# Predictions of a model fitted to DFT for possibly hypothetical materials (not calculations)

Calculations on La6PS5 in C2/m with ML-r2SCAN yield a plasma energy of 4.50 eV.
Calculations on Ti4Ru3Cu in Pmmm with ML-r2SCAN yield a plasma energy of 3.87 eV.
Calculations on Ti3Ag2Ge3 in No. 193 with ML-r²SCAN, from the Fermi surface yield an average Drude plasma frequency of 2.04 eV.
With ML-r²SCAN, from the Fermi surface, we obtain for Pt2MnGe in No. 63 an average Drude plasma frequency of 4.81 eV.
With ML-r2SCAN, we obtain for PtCuZn3Mg2 in No. 194 a plasma energy of 5.98 eV.
With ML-r2SCAN, we obtain for MgAg3Ge3 in No. 176 a plasma energy of 4.37 eV.
With ML-r2SCAN, we obtain for CrV4Ru5 in No. 123 a plasma energy of 4.18 eV.
With ML-r2SCAN, we obtain for BaSi2 in P6/mmm a plasma energy of 5.24 eV.